Estimates for ideal, clean interfaces

tetragonal MgSiAs2(001) with a cubic Ir(100) overlayer / surrogate r2SCAN+rVV10 (remark: this method failed a lab check: work of separation) / W_sep: 3.7 J/m2
rhombohedral Ca2PI(10-14) with a cubic LaMg2(110) overlayer / surrogate r2SCAN+rVV10 (remark: this method failed a lab check: work of separation) / W_sep: 0.79 J/m2
cubic Nb(110) with a tetragonal Mn2Au(110) overlayer / surrogate r2SCAN+rVV10 / W_sep: 3.51 J/m2
Ca(111)/LiAlO2(100) interface / surrogate r2SCAN+rVV10 (remark: this method failed a lab check: a work of adhesion's change between two substrates) / W_sep: 0.4 J/m2
P21/c Pb2O3(10-1) on P42/mnm MnO2(100) / surrogate r2SCAN+rVV10 / W_sep: 1.18 J/m2
Ag(111) on Mo-ended SrMoO3(001) (cubic perovskite structure) / surrogate r2SCAN+rVV10 (remark: this method has passed no lab check, and failed one on pairs that react) / W_sep: 1.33 J/m2
tetragonal Y2BiO2(101) with a hexagonal ZrB2(10-11) overlayer / surrogate r2SCAN+rVV10 / W_sep: 1.44 J/m2
tetragonal Ag2BaGeS4(100) with a hexagonal YSi2(10-11) overlayer / surrogate r2SCAN+rVV10 (remark: this method failed a lab check: work of separation) / W_sep: 0.83 J/m2
monoclinic NbAs2(20-1) with a cubic LiTl(100) overlayer / surrogate r2SCAN+rVV10 / W_sep: 1.85 J/m2
Pnma GaO2H(100) on Pmn21 Te2SO7(010) / surrogate r2SCAN+rVV10 / W_sep: 0.27 J/m2
Fm-3m Co2MnAl(110) on Pnma YScO3(100) / surrogate r2SCAN+rVV10 (remark: this method failed a lab check: work of separation) / W_sep: 1.85 J/m2
TiSi2(010) [Fddd] with a cubic SrHg(111) overlayer / surrogate r2SCAN+rVV10 / W_sep: 1.64 J/m2
cubic PdSb2(100) with a hexagonal La(0001) overlayer / surrogate r2SCAN+rVV10 / W_sep: 2.41 J/m2
cubic Au(110) with a rhombohedral Ni3S2(10-11) overlayer / surrogate r2SCAN+rVV10 / W_sep: 1.55 J/m2
cubic LuIr2(111) with a cubic HfB12(111) overlayer / surrogate r2SCAN+rVV10 / W_sep: 6.03 J/m2
orthorhombic Cu2MgSiS4(010) with a hexagonal ZnS(10-10) [4H polytype] overlayer / surrogate r2SCAN+rVV10 / W_sep: 0.58 J/m2
tetragonal PdHg(101) with a tetragonal TiGa3(001) overlayer / surrogate r2SCAN+rVV10 / W_sep: 2.47 J/m2
hexagonal Co(0001) with an orthorhombic CrB(010) overlayer / surrogate r2SCAN+rVV10 / W_sep: 5.79 J/m2
cubic Cu3TaSe4(110) with a tetragonal Pd4S(100) overlayer / surrogate r2SCAN+rVV10 (remark: this method failed a lab check: work of separation) / W_sep: 1.54 J/m2
trigonal Te(10-10) with a rhombohedral Sr2NBr(0001) overlayer / surrogate r2SCAN+rVV10 / W_sep: 0.16 J/m2
trigonal CaZn2P2(0001) with a tetragonal BaTiO3(100) overlayer / surrogate r2SCAN+rVV10 / W_sep: 0.89 J/m2
cubic CoAl2O4(100) with an orthorhombic CaAg(001) overlayer / surrogate r2SCAN+rVV10 (remark: this method failed a lab check: work of separation) / W_sep: 2.26 J/m2
P63/mmc Ru(10-10) on P21/c HfO2(11-1) / surrogate r2SCAN+rVV10 (remark: this method failed a lab check: work of separation) / W_sep: 1.68 J/m2
Fe(110)/ZrC(110) interface / surrogate r2SCAN+rVV10 (remark: this method has passed no lab check, and failed one on pairs that react) / W_sep: 4.54 J/m2
cubic ScAl3(110) with a tetragonal NbAs(103) overlayer / surrogate r2SCAN+rVV10 / W_sep: 2.19 J/m2
Fm-3m ScSb(100) on P63/mmc Ti(0001) / surrogate r2SCAN+rVV10 / W_sep: 2.62 J/m2
trigonal SrMg2Bi2(0001) with a hexagonal Zr5Ge3(0001) overlayer / surrogate r2SCAN+rVV10 (remark: this method failed a lab check: work of separation) / W_sep: 2.27 J/m2
orthorhombic BaPbO3(121) with a tetragonal CrO2(100) overlayer / surrogate r2SCAN+rVV10 (remark: this method failed a lab check: work of separation) / W_sep: 2.39 J/m2
Fm-3m LaMg3(100) on Fm-3m ScSb(100) / surrogate r2SCAN+rVV10 / W_sep: 1.34 J/m2
orthorhombic FeSe2(010) with a cubic Co(110) overlayer / surrogate r2SCAN+rVV10 (remark: this method failed a lab check: work of separation) / W_sep: 2.36 J/m2
Pnma NiSi(111) on F-43m YNiSb(110) / surrogate r2SCAN+rVV10 (remark: this method failed a lab check: work of separation) / W_sep: 2.69 J/m2
CuPd(110)/BeO(10−10) interface / surrogate r2SCAN+rVV10 (remark: this method failed a lab check: a work of adhesion's change between two substrates) / W_sep: 0.91 J/m2